Estimated by a model fitted to DFT

According to ML-estimated HSE06, a complex of the Ca_Hf substitutional defect and interstitial C at nearest-neighbour separation in monoclinic HfO2 [P21/c] (remark: shallow levels aren't counted) has a -2/-3 ionization level above the VBM of 4.19 eV. At the ML-HSE06 level, interstitial Be next to interstitial Na in wurtzite ZnO (remark: shallow levels aren't counted) shows a thermodynamic charge transition level (+3/+1) from the valence band of 2.34 eV.